- tetragonal Sc2NbPd9 in P4/mmm, No. 123: ML-DFT-r2SCAN plasma frequency ω_p 3.19 eV
- silicon lanthanum magnesium oxynitride glass (La/(Si+La+Mg) = 0.32, Mg/(Si+La+Mg) = 0.17, N/(N+O) = 0.55): ML-r2SCAN with HSE06's shift (remark: a learned potential made the glass; this method failed a lab check) estimated Tauc gap energy E_T 4.01 eV